Machine-learning estimates, not calculations

According to surrogate HSE06, Te replacing an As atom paired with an Y_In substitution in In0.5Ga0.5As, with In and Ga in alternate (001) planes (the real alloy is mostly random) has a neutral complex dissociation energy of 0.04 eV.

At the ML-predicted HSE06 level, a nearest-neighbor pair of an O_Se substitution and a Mo_Zn substitution in cubic ZnSe shows a charge-conserving binding energy for Mo_Zn(-1) + O_Se(0) → Mo_Zn–O_Se(-1) of 0.4 eV.

According to ML-predicted HSE06, Li at a site normally held by Si and Al occupying one Si site side by side in β-Si3N4 [P63/m] has a binding energy (positive if they attract) (Al_Si(-1) + Li_Si(-1) → Al_Si–Li_Si(-2)) of -0.28 eV.

According to surrogate HSE06, the 1NN complex of one W atom in place of a host Zr atom with the Na_Zr substitutional defect in monoclinic ZrO2 has a binding energy (positive if they attract) (Na_Zr(-3) + W_Zr(0) → Na_Zr–W_Zr(-3)) of 0.17 eV.

At the ML-estimated DFT-HSE06 level, a C atom occupying a La lattice site adjacent to vanadium in an interstitial position in hexagonal La₂O₃ [P3̄m1, trigonal] shows a binding energy for (C_La–vanadiumᵢ)⁺² from C_La⁺¹ + vanadiumᵢ⁺¹ (positive = bound) of 1.79 eV.

According to surrogate HSE06, substitutional magnesium on the silicon sublattice next to sulfur at an oxygen site in orthorhombic Si2N2O has a binding energy for Mg_Si(-1) + S_O(0) → Mg_Si–S_O(-1) of 1.58 eV.

According to ML-estimated HSE06, the Ge_C-In_C complex in diamond has a charge-neutral pair binding energy of -1.05 eV.

According to ML-estimated HSE06, B at a site normally held by Mg and Mg at an interstitial site side by side in MgO [Fm-3m] has a binding energy (attraction positive) for B_Mg(+1) + Mg_i(+2) → B_Mg–Mg_i(+3) of 0.43 eV.

At the ML-predicted HSE06 level, a vacancy of Sb next to interstitial F in zinc-blende GaSb shows a binding energy evaluated at the conduction band's bottom of 0.88 eV.

At the ML-estimated HSE06 level, Ge replacing a Ga atom paired with a Li_i interstitial in wurtzite GaN [P63mc] shows a binding energy evaluated at mid-gap of -0.48 eV.

At the ML-HSE06 level, the Fe_i-Li_i pair in silicon shows a binding energy (positive if they attract) (Fermi level at the conduction band's bottom) of 0.17 eV.

At the ML-estimated HSE level, S substituting for O neighboring interstitial vanadium in baddeleyite-type HfO2 shows a binding energy (S_{O}^{0} + vanadium_{i}^{2+} → (S_{O}–vanadium_{i})^{2+}, positive if bound) of 0.34 eV.

At the ML-predicted HSE06 level, As on Si's site next to S on C's site in 4H-SiC shows a complex binding energy, As_Si(+1) + S_C(+1) → As_Si–S_C(+2) of -0.21 eV.

At the surrogate HSE06 level, oxygen on the arsenic site beside hafnium on the gallium site in zinc-blende GaAs shows a binding energy associated with Hf_Ga(+1) + O_As(-1) → Hf_Ga–O_As(0) of 1.18 eV.

At the ML-estimated HSE06 level, a nearest-neighbor pair of a missing nitrogen atom and phosphorus on the nitrogen site in w-AlN shows a fixed-charge binding energy (q = -2) of 0.92 eV.

According to surrogate HSE06, Re on the Si site beside substitutional Al on the Si sublattice in zircon, ZrSiO4 has a pair binding energy at total charge +1 of 0.65 eV.

At the estimated HSE06 level, the Re_Ge substitutional defect directly beside Zn occupying one Ge site in germanium shows a binding energy for E_F pinned at the valence band's top of 1.96 eV.

According to surrogate HSE06, a nearest-neighbor pair of substitutional titanium on the molybdenum sublattice and hafnium substituting for molybdenum in bulk 2H-MoS2 has a binding energy (attraction positive) for Hf_Mo(-2) + Ti_Mo(-1) → Hf_Mo–Ti_Mo(-3) of -0.69 eV.

At the ML-predicted HSE06 level, an interstitial H atom in the first coordination shell of I on the O sublattice in α-quartz SiO2 shows a binding energy (positive if they attract) (I_O(0) + H_i(-1) → I_O–H_i(-1)) of 0.75 eV.

According to ML-estimated HSE06, Sn at a Ga site next to interstitial H in InGaZnO4 [P2/m] (an ordered alloy) has a binding energy in the neutral charge state of -0.36 eV.

At the ML-predicted HSE06 level, the V_Al-Ni_i pair in α-Al2O3 shows a binding energy for v_Al(-3) + Ni_i(0) → v_Al–Ni_i(-3) of 1.14 eV.

At the ML-estimated HSE06 level, carbon replacing an oxygen atom next to a Se_O substitution in tetragonal GeO2 shows a pair binding energy (C_O(-2) + Se_O(0) → C_O–Se_O(-2)) of 0.54 eV.

According to surrogate HSE06, the Al_Hf substitutional defect immediately neighbouring Si on the Zr sublattice in Hf0.5Zr0.5O2 in hafnia's polar orthorhombic form, with Hf and Zr in alternate (001) planes has a binding energy of the 0 complex of 0.64 eV.

According to ML-predicted HSE06, In on Be's site next to Te on O's site in wurtzite BeO has a neutral binding energy of 1.09 eV.

At the surrogate HSE06 level, Zr on the Ga sublattice in the first coordination shell of one Zr atom in place of a host Ga atom in β-Ga2O3 shows a complex binding energy for total charge +2 of -0.31 eV.

According to ML-predicted HSE06, a complex of Hf at a Si site and a P atom occupying a Si site in zinc-blende SiGe [F-43m] (an ordered alloy) has a binding energy with the Fermi level at the valence band's top of 0.07 eV.

According to surrogate HSE06, one Y atom in place of a host Sc atom with an empty Sc lattice site as its nearest neighbour in cubic Sc2O3 [Ia-3] has a binding energy for all-neutral constituents of 0.32 eV.

At the surrogate HSE06 level, a complex of substitutional Cu on the Ti sublattice and Zn at a Ti site in tetragonal SrTiO3 shows a charge-conserving binding energy for Cu_Ti(-3) + Zn_Ti(-2) → Cu_Ti–Zn_Ti(-5) of -0.34 eV.

According to ML-HSE06, Si on Al's site next to interstitial Co in rhombohedral LaAlO3 [R-3c] has a pair binding energy at total charge +1 of 0.17 eV.

According to surrogate HSE06, Be at a Ga site next to S on the P site in cubic GaP has a binding energy with pair and constituents neutral of 2.86 eV.

At the ML-estimated HSE06 level, substitutional barium on the indium sublattice paired with silicon in place of one oxygen atom in c-In2O3 shows a reaction energy gain for Ba_In(-1) + Si_O(+6) → Ba_In–Si_O(+5) of 3.63 eV.

At the surrogate HSE06 level, Ag on W's site next to Na on W's site in bulk 2H-WS2 shows a stabilization energy of the pair in Ag_W(0) + Na_W(-1) → Ag_W–Na_W(-1) of 1.39 eV.